Properties predicted by machine learning (not first-principles results):

FrRbS (010) surface (Pnma), from the bulk band edges
functional: ML-HSE
ionization potential (IP): 3.5 eV

Ag$_{2}$Ta$_{2}$O$_{7}$ (100) surface (Fd$\bar{3}$m)
functional: ML-r²SCAN
r²SCAN ΔE$_{ads}$(F): 0.8 eV

Sr$_{7}$CaCu$_{4}$Pd$_{12}$ (R3m)
functional: ML-r²SCAN
predicted bandgap energy: 0.0 eV

Ca$_{3}$ZrAl$_{6}$Pd$_{6}$ (P4/nmm)
functional: ML-r²SCAN
resistivity ρ at 300 K: 38 micro-ohm cm

InGeS (C2/m), neutral S monovacancy, in the sulfur-rich limit
functional: ML-r2SCAN+rVV10
formation energy E$_{f}$: 2.7 eV

Fe$_{2}$CuGe (P6$_{3}$/mcm)
functional: ML-r²SCAN
resistivity ρ at 300 K: 26 micro-ohm cm

Ti$_{3}$NiHf$_{2}$ (P4mm), neutral Hf monovacancy, in the hafnium-rich limit
functional: ML-GGA-PBEsol
formation energy E$_{f}$: 2.8 eV

Mn$_{2}$Ge (10$\bar{1}$1) surface (P$\bar{6}$2m)
functional: ML-RPBE
adsorption energy of atomic carbon at the GGA-RPBE level: 2.1 eV

andalusite-type Al$_{2}$SiO$_{5}$(101)/NiAl(110) interface
functional: ML-r2SCAN+rVV10 with HSE06 band edges
electron Schottky barrier: 2.7 eV

MgZnTeSe (R3m), substitutional Cr on the Mg site
functional: ML-HSE
remark: further charges may be stable
acceptor level (-/0) above E$_{v}$: 1.5 eV

Si/Si0.40625Ge0.5Sn0.09375 on Si0.75Ge0.25(001)
functional: ML-HSE06 with spin–orbit coupling
remark: this method failed a lab check
conduction band step from Si to Si$_{0.40625}$Ge$_{0.5}$Sn$_{0.09375}$: 0.3 eV

La$_{3}$CBi (P$\bar{4}$3m)
functional: ML-r2SCAN+rVV10
bulk modulus K: 61 GPa

CuZn$_{2}$Ga$_{6}$ (Ama2)
functional: ML-r2SCAN, quasi-harmonic to first order
r²SCAN orientation-averaged coefficient of linear thermal expansion at 300 K: 22 10⁻⁶/K

Pt(100)/CaPtF$_{6}$(01$\bar{1}$2) stack
functional: ML-r2SCAN+rVV10 with HSE06 band edges
remark: this method failed a lab check
electron Schottky barrier: 1.2 eV

a-Si$_{52}$N$_{42}$O$_{6}$ (density 2.537 g/cm³)
functional: ML-r²SCAN
remark: a learned potential made the glass
zero-frequency dielectric constant: 10

Ca$_{2}$AlCrO$_{5}$ (Ima2), interstitial H
functional: ML-HSE
remark: further charges may be stable
donor level (0/+) above E$_{v}$: 2.4 eV

Rb$_{2}$PdF$_{6}$ (Fm$\bar{3}$m)
functional: ML-r2SCAN+rVV10
remark: without LO-TO splitting
top zone-centre optical mode: 600 cm^-1

Ba3Mg2Si2O9 (P4/nmm)
functional: ML-r²SCAN
ε$_{inf}$: 3.2

AgNi2GaF8 (Cmmm)
functional: ML-HSE
predicted bandgap energy: 3.4 eV

Li$_{7}$Al$_{2}$Cu$_{29}$S$_{25}$ (P4/mmm)
functional: ML-r²SCAN
resistivity ρ at 300 K: 77 micro-ohm cm

a-As$_{43}$Se$_{39}$Te$_{18}$
functional: an ML model of a learned potential
mass density ρ$_{m}$: 4.6 g/cm^3

Sc$_{5}$Ni$_{2}$Ir (Cmm2)
functional: ML-r²SCAN
enthalpy of formation: -0.5 eV atom⁻¹

Bi4PtS3 (Cmmm)
functional: ML-r²SCAN
shear modulus: 18 GPa

SrY$_{4}$ScTa$_{4}$C$_{8}$ (120) surface (I4/m)
functional: an ML model of the study of adsorption in HSE06+D4 (starting from r2SCAN's structures)
N adsorption energy (HSE06+D4): -2.6 eV